Surrogate-model predictions

Formula & Symmetry & Case & Method & Remark & Result \\
\hline
monoclinic HfO$_2$ & P2$_1$/c, monoclinic & Li interstitial defect complexed with a missing O atom & surrogate HSE06 & shallow levels aren't counted & (+3/+1) CTL above the VBM 3.4 eV \\
wurtzite BeO & P63mc & As on Be's site next to Zr on Be's site & ML-estimated HSE06 & shallow levels aren't counted & (+4/+3) CTL above the VBM 1.39 eV \\
anatase TiO2 & I41/amd & As on Ti's site next to Ga on Ti's site & estimated HSE06 & shallow levels aren't counted & (0/-2) CTL above the VBM 3.43 eV \\
Si & - & Ga on a lattice site complexed with Al on a lattice site & estimated HSE06 & shallow levels aren't counted & (-1/-2) CTL above the VBM 0.85 eV \\
ZnSe & - & Ti at the Zn position complexed with P at the Zn position & ML-predicted HSE06 & shallow levels aren't counted & (+2/+1) CTL above the VBM 1.14 eV \\
h-BN & P63/mmc & B on N's site next to Hf on B's site & ML-HSE06 & shallow levels aren't counted & (+3/+1) CTL above the VBM 0.43 eV \\
diamond (C) & - & Sr on a lattice site complexed with Cl on a lattice site & ML-HSE06 & shallow levels aren't counted & (-1/-2) CTL above the VBM 5.19 eV \\
bixbyite In2O3 & Ia-3 & C on In's site next to Si on In's site & ML-HSE06 & shallow levels aren't counted & (+3/+2) CTL above the VBM 0.43 eV \\
AlAs & - & In at the Al position complexed with Fe at the Al position & estimated HSE06 & shallow levels aren't counted & (+1/0) CTL above the VBM 0.04 eV \\
HfZrO$_4$ & Pc, monoclinic & missing Hf atom complexed with W at the Hf position, ordered arrangement of the alloy atoms & ML-estimated HSE06 & shallow levels aren't counted & (-5/-7) CTL above the VBM 5.46 eV \\
GaN & - & missing Ga atom complexed with La at the Ga position & ML-HSE06 & shallow levels aren't counted & (-2/-3) CTL above the VBM 2.31 eV \\
alpha-Al$_2$O$_3$ & - & Y at the Al position complexed with Fe at the Al position & estimated HSE06 & shallow levels aren't counted & (-1/-2) CTL above the VBM 7.35 eV \\